Estimates, from a fitted model

# ML-estimated static permittivity; ML-estimated formation enthalpy [eV/atom]; ML-estimated room-temperature thermal conductivity [W m⁻¹ K⁻¹]
CoZrTa2O8 | 26 -2.96 2.18
SrHfGeO5 | 16 -3.08 2.80
Hf3SnS8 | 21 -1.44 3.64
Pr3Ge2Cl3O7 | 12 -2.92 2.44
Ba2Sm2Cr2CoS9 | 16 -1.71 0.99
cubic K2MgTiO4 (#225) | 8 -2.76 2.40
Ba0.64Sr0.36TiO3 | 578 -3.45 3.68
BaNb2Bi2O9 | 180 -2.44 1.30